Task: estimate the ML-r2SCAN meta-GGA result for BaLi₄LaAl₂₃O₃₈ (Cmm2).
Answer: high-frequency dielectric constant 3.0

Task: estimate the ML-HSE06, on the structure from r2SCAN result for Na₄Zr₅O₁₂ (P3̄m1).
Answer: optical dielectric constant ε_∞ calculated with HSE06 3.5

Task: estimate the ML-r2SCAN and HSE06 result for Y(OH)3 (P63/m).
Answer: high-frequency dielectric constant 3.0

Q: What does ML-r2SCAN meta-GGA give for Cd4TeSe3 (P-43m)?
A: The ε_∞ (r2SCAN) is 6.9.

Q: What does ML-r2SCAN meta-GGA give for Mg₃OS₂ (Immm)?
A: The ε_∞ (r2SCAN) is 4.4.

Q: What does ML-HSE06 hybrid DFT give for Mg₂Si₆Ru₃Pb (Pnnm)?
A: The high-frequency dielectric constant is 17.

Task: estimate the ML-r2SCAN meta-GGA result for K₂TiO₃ (Pnma).
Answer: ε_∞ (r2SCAN) 3.0

Q: What does ML-HSE06 hybrid DFT give for Gd2Mo3O12 (Pba2)?
A: The high-frequency dielectric constant is 3.1.

Task: estimate the ML-r2SCAN and HSE06 result for ScGeO₃ (P3̄1m).
Answer: high-frequency dielectric constant 3.7

Task: estimate the ML-r2SCAN+U and HSE06 result for MgCr₄O₁₂ (P1).
Answer: high-frequency dielectric constant 3.8

Q: What does ML-r2SCAN meta-GGA give for Na₃Li₃BeO₄ (P6₃mc)?
A: The ε_∞ (r2SCAN) is 2.7.

Task: estimate the ML-r2SCAN meta-GGA result for NaSn₂InSe₄ (Pmn2₁).
Answer: ε_∞ (r2SCAN) 9

Task: estimate the ML-r2SCAN meta-GGA result for C₁₅H₁₈NOP (P2₁).
Answer: high-frequency dielectric constant 2.8

Task: estimate the ML-r2SCAN meta-GGA result for SrY₂ZnO₅ (R3m).
Answer: high-frequency dielectric constant 3.9

Task: estimate the ML-r2SCAN meta-GGA result for Sn4As4O11S (P-1).
Answer: ε_∞ (r2SCAN) 4.4

Task: estimate the ML-HSE06 hybrid DFT result for CaMg2CrN4 (Pmn21).
Answer: high-frequency dielectric constant 5.2

Q: What does ML-r2SCAN meta-GGA give for Mg3(BO3)(PO4) (Pna21)?
A: The ε_∞ (r2SCAN) is 2.6.

Task: estimate the ML-r2SCAN meta-GGA result for Sr₅Zr₂P₇ (P1̄).
Answer: high-frequency dielectric constant 9

Task: estimate the ML-HSE06 hybrid DFT result for PdTiF₆ (R3̄).
Answer: high-frequency dielectric constant 2.7

Q: What does ML-r2SCAN and r2SCAN+rVV10 give for NbS₂Cl₂ (C2/m)?
A: The high-frequency dielectric constant is 5.0.

Task: estimate the ML-HSE06 hybrid DFT result for MoGeP₃O₁₁ (R3̄c).
Answer: high-frequency dielectric constant 2.8

Q: What does ML-r2SCAN meta-GGA give for BeAl₂SiAs₄ (I4̄2m)?
A: The ε_∞ (r2SCAN) is 9.

Q: What does ML-HSE06, on the structure from r2SCAN+U give for SrLaGd₂Cu₂SbO₁₀ (P1̄)?
A: The high-frequency dielectric constant is 4.3.

Task: estimate the ML-r2SCANh result for SrTi₆O₁₃ (P1̄).
Answer: high-frequency dielectric constant 5.2

Q: What does ML-HSE06 hybrid DFT give for BeSnP₂ (P4̄m2)?
A: The high-frequency dielectric constant is 9.

Q: What does ML-r2SCANh give for CeFe2Co2Sb12 (C2/c)?
A: The high-frequency dielectric constant is 26.

Q: What does ML-HSE06 hybrid DFT give for Cd₃GeSe₂F₆ (C2)?
A: The high-frequency dielectric constant is 3.7.

Q: What does ML-HSE06 hybrid DFT give for BaSn4O9 (P321)?
A: The high-frequency dielectric constant is 3.4.

Q: What does ML-r2SCAN meta-GGA give for MgAl₂C₂ (P3̄m1)?
A: The ε_∞ (r2SCAN) is 7.3.

Task: estimate the ML-HSE06 hybrid DFT result for RbP4N7 (Pnma).
Answer: high-frequency dielectric constant 3.8

Q: What does ML-HSE06 hybrid DFT give for KAuSe (Cmcm)?
A: The high-frequency dielectric constant is 4.6.

Task: estimate the ML-r2SCAN meta-GGA result for K₂BaCeS₄ (Imma).
Answer: high-frequency dielectric constant 4.9